Machine-learning estimates, not calculations

ML-predicted r²SCAN+rVV10 run on Ni2In3(0001) on top of Mg4Ta2O9(0001) (remark: this method failed a lab check: work of separation) finished: work of separation per unit area = 0.65 J m⁻²
ML-predicted r²SCAN+rVV10 run on Co2MnSi(110) on top of Pt2Si(112) finished: work of separation per unit area = 3.96 J m⁻²
ML-predicted r²SCAN+rVV10 run on Fm-3m PaN(111) on Fm-3m Pt(111) finished: work of separation per unit area = 6 J m⁻²
ML-predicted r²SCAN+rVV10 run on Ta2C(0001) on top of Nb3Au(110) finished: work of separation per unit area = 4.96 J m⁻²
ML-predicted r²SCAN+rVV10 run on BaAg2(011) on top of SmRh(100) finished: work of separation per unit area = 2.06 J m⁻²
ML-predicted r²SCAN+rVV10 run on Im-3m Ir3Ge7(110) on Pnnm In4Te3(010) (remark: this method failed a lab check: work of separation) finished: work of separation per unit area = 0.84 J m⁻²
ML-predicted r²SCAN+rVV10 run on PdSb2(110) on top of cubic ZnS(110) (remark: this method failed a lab check: work of separation) finished: work of separation per unit area = 0.82 J m⁻²
ML-predicted r²SCAN+rVV10 run on Fm-3m Cu(100) on Fd-3m Lu2Ti2O7(100) (remark: this method failed a lab check: work of separation) finished: work of separation per unit area = 0.92 J m⁻²
ML-predicted r²SCAN+rVV10 run on ZrSi2(001) on top of FePt(100) finished: work of separation per unit area = 3.72 J m⁻²
ML-predicted r²SCAN+rVV10 run on Pt(111) on top of PrCuS2(001) (remark: this method failed a lab check: work of separation) finished: work of separation per unit area = 2 J m⁻²
ML-predicted r²SCAN+rVV10 run on MgTa2O6(100) on top of CsBr(110) finished: work of separation per unit area = 0.33 J m⁻²
ML-predicted r²SCAN+rVV10 run on Fd-3m LaPt2(100) on Fd-3m YRh2(100) finished: work of separation per unit area = 4.3 J m⁻²